Rough figures, taken from calculations and perturbed at random.

Entry for a pair made of a Ge monovacancy and an O monovacancy (V_{Ge}–V_{O}) in alpha-quartz GeO2 (remark: the host may rearrange around v_Ge–v_O(0); v_Ge–v_O(0) may not be converged; v_Ge–v_O can rearrange into a lower defect): approximate hybrid DFT (HSE06) (0/2-) defect level below the bottom of the conduction band = about 1.65 eV.
Turning to a pair made of Ca replacing Al and Ge replacing Al (Ca_{Al}–Ge_{Al}) in AlN, the approximate hybrid DFT (HSE06) binding energy (energy released on pairing) for neutral defects amounts to 4.79 eV.
For a pair made of C replacing Al and C replacing O (C_{Al}–C_{O}) in alpha-Al2O3 (R-3c) (remark: a level of C_Al–C_O may be missing), we find the approximate hybrid DFT (HSE06) binding energy (energy released on pairing) for neutral defects to be 5.1 eV.
Density functional theory with approximate r²SCAN+rVV10 with HSE06 band edges puts the conduction band discontinuity ΔE_c (positive if higher in GeH) for a bilayer with GeH on top of MoSi2N4 at 0.45 eV.
Question: For Ag(111) on SiO2(0001) (quartz structure) (remark: this method failed a lab check: a work of adhesion's change between two substrates), what is the work of interfacial separation per unit area in approximate r²SCAN+rVV10? Answer: 0.4 J m⁻².
For a pair made of O replacing N and antisite Si on the N sublattice (O_{N}–Si_{N}) in β-Si3N4, the approximate hybrid DFT (HSE06) metastable (2-/3-) defect level below the bottom of the conduction band is -0.12 eV.
For a system consisting of a pair made of Y replacing Al and an Al monovacancy (Y_{Al}–V_{Al}) in AlN (remark: Y_Al–v_Al can rearrange into a lower defect), the approximate hybrid DFT (HSE06) acceptor ionization energy (0/-) is about 1.73 eV.
